{"formula": "Al6 Cu3 Mn1", "sg": "P3̄m1", "xc": "ML-r²SCAN", "FM stabilisation energy against the most favourable competing order [meV per magnetic atom]": -25}